These calculated values have been blurred a little, so none is exact

Q: What does approximate hybrid DFT (HSE06) give for Hf on Si's site next to interstitial H in α-quartz SiO2 (P3221)?
A: The transition level (+/-) below E$_{c}$ is 3.09 eV.

Task: estimate the approximate hybrid DFT (HSE06) result for an O–P defect pair (O$_{C}$–P$_{Si}$) in β-SiC.
Answer: triple donor level (3+/2+) below E$_{c}$ 1.96 eV